According to ML-r²SCAN+rVV10, the mullite-type Bi₂Al₄O₉(100)/tetragonal ZnF₂(100) interface (remark: this method failed a lab check) has an interface separation energy of 0.30 J/m2. According to ML-r²SCAN+rVV10, the A15 Nb₃Au(100)/cubic TiW(110) [bcc (110)] interface (remark: this method failed a lab check) has an interface separation energy of 4.75 J/m2.